the Al0.4375Ga0.5625As0.5625P0.4375/Al0.5In0.5As interface on Hg0.25Cd0.75S0.4375Se0.5625(110) was studied in ML-HSE06 + spin-orbit coupling (remark: this method failed a lab check), where its Ev(Al0.4375Ga0.5625As0.5625P0.4375) - Ev(In0.5Al0.5As) equals 0.10 eV.
Within ML-r²SCAN+U, SnMnSb2O8 in Cmmm is found to have a bulk modulus B of 188 GPa.
Within ML-G0W0 with spin-orbit coupling, Zr2Se5 in Pbcn is found to have an estimated VBM–CBM gap of 1.17 eV.
Within ML-r²SCAN+rVV10, AgYSrS3 in C2/m (T = 300 K) is found to have a phonon thermal conductivity of the isotopically pure crystal of 1.39 W m-1 K-1.
ordered LaSb0.5P0.5 in P6_3/mmc was studied in ML-DFT-HSE06, where its estimated VBM–CBM gap equals 0.00 eV.
Within ML-DFT-r2SCAN, Cu2PbRaF8 in I422 is found to have an electron effective mass of 19.8 mₑ.
Within ML-DFT-PBEsol, TiB in Cmcm is found to have a resistivity ρ at 300 K of 12.4 μΩ-cm.
the Al0.4375In0.5625As/Hg0.125Zn0.125Cd0.3125Mg0.4375Se interface on InAs(001) was studied in ML-HSE06 + spin-orbit coupling (remark: this method failed a lab check), where its Ev(In0.5625Al0.4375As) - Ev(Hg0.125Zn0.125Cd0.3125Mg0.4375Se) equals 0.86 eV.